# ML estimates (not first-principles results)

Compound  Symmetry  Theory  Effective mass of electrons along the crystallographic c axis [m₀]
LiGaHf2N4  Cmcm  ML-r2SCAN  1.08
AgAuSiO4  No. 82  ML-r2SCAN  3.2
Ca3AlP3  Cmce  ML-r2SCAN  0.59
CuAl5Te8  No. 111  ML-r2SCAN+rVV10  0.74
TlHoO2  No. 166  ML-r2SCAN+U  0.63
Ca4Gd4Ag4Te3S9  No. 12  ML-r2SCAN+rVV10  1.09
FrK2Cu3Bi2  No. 166  ML-r2SCAN+rVV10  0.36
Cs3Sb3US8  No. 166  ML-r2SCAN+rVV10  8.8
Ba4Sn3O10  No. 139  ML-r2SCAN  0.55
ScGeTaO6  No. 102  ML-r2SCAN  0.72
CaNi3(SiO3)4  No. 155  ML-r2SCAN+U  18.2
Y2HfZrSc2O10  No. 40  ML-r2SCAN  1.38